Estimated by a model fitted to DFT

Compound	Functional	Remark	Work of separation [J/m²]
P63/mmc Nb2GaC(0001) on Pm-3n V3Ge(111)	ML-r2SCAN+rVV10	-	4.3
cubic TiN(100) deposited on monoclinic Ir₄Si₅(001)	ML-r2SCAN+rVV10	-	2.2
tetragonal BaNb₄O₆(001) deposited on trigonal Se(101̄0)	ML-r2SCAN+rVV10	this method failed a lab check: work of separation	0.9
Pm-3n Nb3Te(110) on Pna21 CdP2(100)	ML-r2SCAN+rVV10	this method failed a lab check: work of separation	3
Fm-3m TiN(100) on C2/c GdNbO4(110)	ML-r2SCAN+rVV10	this method failed a lab check: work of separation	1.2
orthorhombic KAuO₂(010) deposited on rhombohedral CuRhO₂(011̄2)	ML-r2SCAN+rVV10	-	0.4
cubic PdCu₃(100) deposited on orthorhombic RbO(011)	ML-r2SCAN+rVV10	this method failed a lab check: work of separation	0.6
cubic CoSi₂(111) deposited on orthorhombic Na₂PtO₂(001)	ML-r2SCAN+rVV10	this method failed a lab check: work of separation	0.8
cubic Ge(100) deposited on monoclinic LaNbO₄(221̄)	ML-r2SCAN+rVV10	-	0.9
P63/mmc Nb4AlC3(0001) on R-3m KDyS2(0001)	ML-r2SCAN+rVV10	this method failed a lab check: work of separation	0.4
Au(001)/orthorhombic perovskite-type CaTiO₃(001) interface	ML-r2SCAN+rVV10	this method failed a lab check: a work of adhesion's change between two substrates	0.8
tetragonal Hf₂Si(001) deposited on orthorhombic Rb₂S₅(001)	ML-r2SCAN+rVV10	this method failed a lab check: work of separation	4.1
cubic YH₂(111) deposited on trigonal SrMg₂Sb₂(0001)	ML-r2SCAN+rVV10	this method failed a lab check: work of separation	0.8
cubic Sc₃InN(110) deposited on B1 KF(100)	ML-r2SCAN+rVV10	this method failed a lab check: work of separation	0.8
NaCl-type InTe(110) deposited on tetragonal PdS(100)	ML-r2SCAN+rVV10	this method failed a lab check: work of separation	1
ε-Ni₃N(0001) deposited on CdI2-type PdTe₂(0001)	ML-r2SCAN+rVV10	-	2.4
Fm-3m NbN(100) on I4/mcm Fe2B(001)	ML-r2SCAN+rVV10	-	2.9
hexagonal Ti₂AlC(0001) deposited on orthorhombic BaCu₂S₂(100)	ML-r2SCAN+rVV10	this method failed a lab check: work of separation	3.7
Pm-3m HfRu(100) on P63/mmc VP(10-10)	ML-r2SCAN+rVV10	-	4
Al(111)/Ta-terminated ε-Fe2N-type Ta₂N(0001) interface	ML-r2SCAN+rVV10	this method has passed no lab check, and failed one on pairs that react	4.3
I4/mmm NbGa3(112) on Fm-3m Pt(110)	ML-r2SCAN+rVV10	-	4.4
I4/mmm In(101) on Fm-3m Ag(110)	ML-r2SCAN+rVV10	-	1.7
hexagonal VB₂(101̄2) deposited on orthorhombic InBr(010)	ML-r2SCAN+rVV10	this method failed a lab check: work of separation	1.5
face-centered cubic Pt(111) deposited on trigonal TiSe₂(0001)	ML-r2SCAN+rVV10	-	1.2